At the ML-DFT-r2SCAN level, amorphous 68.9In$_2$O$_3$–19.8Ga$_2$O$_3$–11.3HfO$_2$ (mol%) (remark: a learned potential made the glass) shows a static dielectric constant of 15.7.
At the ML-r2SCAN+U+rVV10 level, CrF$_2$ (chromium(II) fluoride) (Pnma) shows a bulk modulus K of 38.9 GPa.
At the ML-r2SCAN with HSE06's shift level, amorphous 37.9Nb$_2$O$_5$–42.8ZrO$_2$–19.3HfO$_2$ (mol%) (remark: a learned potential made the glass; this method failed a lab check) shows an estimated Tauc-plot optical bandgap of 4.29 eV.
At the ML-DFT-r2SCAN level, NiGe on an O-terminated diamond (100) substrate shows an interface energy E$_{int}$ of -1.12 J/m2.